Estimates, from a fitted model

For each compound: ML-estimated Debye θ [K]; ML-estimated volume per atom [Å^3]
Li₀.₈₈Nb₃O₀.₀₉N₃.₉₁ 580 10.2
BaSrCoO₄ 340 15.1
GeOs 280 14.6
NdH₆Rh 370 9.1
IrF2.97I0.03 240 12.3
Bi₃S₃Br₂ 150 27
ErLiPd 200 19.5
AlNb₂Sn 300 18.4